Output of a DFT surrogate for real and hypothetical materials

[ML-hybrid DFT (HSE06)] Ca1 Fe2 O6 Sn1 [Pmm2]: electronic part of the relative permittivity (ε_el) = 4.59
[ML-DFT (r2SCAN)] K1 Sb1 Te2 [Fd-3m]: ε_∞ (r2SCAN) = 12.4